Surrogate-model predictions

## monoclinic ZrO2, single H interstitial as a nearest neighbour of N at an interstitial site
surrogate HSE06 results
binding energy (positive if they attract) (Fermi level at the conduction band's bottom): -0.13 eV

## silicon, Be on Si's site next to interstitial Cu
ML-estimated HSE06 results
neutral complex dissociation energy: 2.17 eV